Wherever a method is named below, the value is a machine-learned estimate of what it would give, not a calculation or measurement. Some random noise has been added.

Property: work of separation after relaxation; system: a film of Pt(111) on B-ended ReB2(0001) (rhenium diboride structure) with Mg at a coverage of 0.71 ML at the interface (remark: not checked against measurements); ML-predicted r2SCAN value: about 2.5 J/m².
The entry for one Fe atom in place of a host Si atom directly beside one Ta atom in an interstitial position in SiGe, ordered as zinc blende (the real alloy is random) records the ML-predicted HSE06 neutral complex binding energy as 2.5 eV.
With ML-predicted HSE06, the defect-pair binding energy (all species neutral, positive for attraction) for one Be atom in place of a host Si atom adjacent to a single Ca atom replacing Si in SiGe, ordered as zinc blende (the real alloy is random) is about 0.8 eV.
For the Pt interstitial at an interface site in the Hf/Si(110) stack (remark: an idealized interface), the solute segregation energy (energy with the dopant at its preferred interface site less that with it in the semiconductor) at the ML-predicted r2SCAN level of theory is -3.6 eV.
With the ML-predicted r2SCAN functional, the film-substrate work of separation (including relaxation, with the impurity remaining on the surface where it is more stable) for a layer of TiAl(101) on a substrate of baddeleyite-type HfO2(111) with 6.2 atoms/nm² of O sandwiched between them (remark: not checked against measurements) works out to about 1.1 J/m².
The segregation energy (negative when the best interface site is more stable than a site inside the semiconductor) obtained with ML-predicted r2SCAN for the ZrAg (relaxed from COD 1509569)/Si(001) heterointerface hosting the N interstitial (remark: an idealized interface) is -2.6 eV.
For a substitutional Re atom directly beside a single Cr atom replacing Ge in germanium, ML-predicted HSE06 gives the binding energy (drop in energy from two distant neutral defects to one neutral pair) as about 1.5 eV.
For a vacancy left by a missing O atom directly beside S at a site normally held by O in rutile GeO2, the ML-predicted HSE06 neutral binding energy (referenced to the two isolated neutral defects, positive if pairing is favoured) is about 0.5 eV.
For a system consisting of silicon with an extra Pd atom between lattice sites sitting right next to Bi occupying one Si site (remark: all defects neutral), the ML-predicted HSE06 binding energy is 0.1 eV.
We report the ML-predicted HSE06 full dissociation energy (cost of separating the cluster into a vacancy and individual dopants, all neutral) for the dopant-decorated vacancy C3BV in Si (Fd-3m) as 2.1 eV.
Note that the ML-predicted HSE06 binding energy for the nearest-neighbour configuration of a single O interstitial and a single Fe interstitial in SiGe, ordered as zinc blende (the real alloy is random) (remark: all defects neutral) is about 0.7 eV.
Note on substitutional Se on the Si site in the interfacial region of Tl/SiGe(110) (remark: an idealized interface): segregation energy per dopant atom with ML-predicted r2SCAN is about -2.5 eV.
